Estimated by a model fitted to DFT

monoclinic HfO2 (P21/c), nearest-neighbor pair of phosphorus on the hafnium site and a Lu_Hf substitution by ML-estimated HSE06 → binding energy (attraction positive) for Lu_Hf(-1) + P_Hf(+1) → Lu_Hf–P_Hf(0) 0.53 eV
θ-Al2O3, Na on Al's site next to Sn on Al's site by ML-predicted HSE06 → binding energy in the neutral charge state 4.73 eV
diamond cubic Si, complex formed by a single vacancy and an interstitial vanadium atom by ML-predicted HSE06 → association energy for (v_{Si}–vanadiumᵢ)⁰ formed from v_{Si}⁻ + vanadiumᵢ⁺ (positive = bound) 2.79 eV